Approximate values from a learned model for real and hypothetical materials (not first-principles results):

Task: estimate the ML-r2SCAN+rVV10 result for non-crystalline Al0.52B0.21Mg0.19Ti0.08O1.445 (remark: a learned potential made the glass).
Answer: Young's modulus 116 GPa

Q: What does ML-r2SCAN give for HfZnSr2Se5 (space group Cmc21, No. 36)?
A: The bulk modulus is 43 GPa.

Q: What does ML-r2SCAN with HSE06 band edges give for the ZrVSi/3C-SiC(001) metal-semiconductor junction (remark: this method failed a lab check)?
A: The electron barrier is 0.4 eV.

Q: What does ML-r2SCAN give for Eu3Ge6Bi4Au5 (space group Pm)?
A: The plasma frequency is 2.6 eV.

Task: estimate the ML-r2SCAN result for C10H11N3O4 (space group P-1, No. 2).
Answer: mean electron effective mass 8 m_e

Q: What does ML-r2SCAN+rVV10 with HSE06 band edges give for a sulfur substitutional on chlorine in elpasolite ErNaCs2Cl6 (defect formation energy minimized over growth conditions) (remark: further charges may be stable)?
A: The formation energy with Fermi level in mid gap is 1.2 eV.

Q: What does ML-r2SCAN+rVV10 give for chalcopyrite CuBS2(101) grown on tetragonal SnO2(110) (remark: this method failed a lab check)?
A: The work of separation is 1.0 J/m².

Q: What does ML-r2SCAN give for GaCuRhNb (space group F-43m, No. 216)?
A: The electronic permittivity is 29.

Task: estimate the ML-r2SCAN result for Pb3Ag on amorphous SiO2 (remark: a learned potential made the glass).
Answer: unrelaxed work of separation 0.0 J/m²

Q: What does ML-r2SCAN give for Au6Pb4SnCo2 (space group P-6m2, No. 187)?
A: The shear modulus is 22 GPa.

Q: What does an ML model of a dielectric-dependent hybrid + SOC give for the interface of SrZrxSn1−xO3 (x = 0.25) with CaHfO3, (001) orientation, at the in-plane lattice constant of LaScO3 (remark: this method failed a lab check)?
A: The hole barrier from the first layer into the second is -0.2 eV.

Task: estimate the ML-r2SCAN+rVV10 result for a dilute Ge solute in Zr (space group R-3m).
Answer: heat of solution from its element -1.0 eV